None of the values below was calculated or measured; each is a machine-learned estimate of what the named method would yield. Some random noise has been added.

The entry for the interface between Cr (110) and Ta2O5 (111) containing 0.19 ML of nitrogen (remark: this method failed a lab check: a work of adhesion's change between two substrates) records the surrogate r2SCAN+rVV10 film-substrate work of separation (including relaxation, with the impurity remaining on the surface where it is more stable) as 1.3 J m⁻².
This section concerns the Ag (111)/baddeleyite-structured HfO2 (001) junction incorporating chlorine at an areal density of 6.9 nm^-2 (remark: not checked against measurements), whose relaxed work of adhesion in surrogate r2SCAN is 0.0 J m⁻².
Result for the TiN (001)-on-VB (101) interface carrying 0.19 ML of magnesium (remark: not checked against measurements), surrogate r2SCAN level, relaxed work of separation (cost per unit area of detaching the film, with the impurity on the more favourable face): about 1.6 J m⁻².
For an interface holding 6.3 nitrogen atoms per square nanometre between Zn (0001) and LiGaO2 (100) (remark: this method failed a lab check: a work of adhesion's change between two substrates), surrogate r2SCAN+rVV10 gives the relaxed work of separation (cost per unit area of detaching the film, with the impurity on the more favourable face) as about 1.09 J m⁻².
With surrogate r2SCAN+rVV10, the relaxed work of separation for Ce (111) in contact with C54-structured TiSi2 (111) across an interface containing an amount of boron equivalent to 0.50 ML (remark: this method has passed no lab check, and failed one on pairs that react) is 3.0 J m⁻².
In this work, the relaxed film-substrate work of separation for an overlayer of Cr (110) on N-terminated Ti3AlN (001) with 0.62 ML of oxygen at the buried interface (remark: not checked against measurements) at the surrogate r2SCAN level is about 2.4 J m⁻².
With surrogate r2SCAN, the relaxed separation work (lower of the values for leaving the impurity on the film or on the substrate) for a layer of Au (111) on a substrate of Pd-terminated PdCoO2 (0001) with 8.3e14 silicon atoms per square centimetre sandwiched between them (remark: not checked against measurements) is about 2.2 J m⁻².
With the surrogate r2SCAN functional, the relaxed interfacial work of separation for Pd (111) in contact with VB (111) across an interface containing silicon at an areal density of 6.7 nm^-2 (remark: not checked against measurements) works out to 2.46 J m⁻².
Using surrogate r2SCAN+rVV10, we find that the work of separation (relaxed separated slabs minus the joined interface, per unit area, with the impurity on its preferred side) for Pb (001) on B-terminated NbB2 (0001) with an amount of sulfur equivalent to 0.25 ML between them (remark: this method has passed no lab check, and failed one on pairs that react) is 1.37 J m⁻².
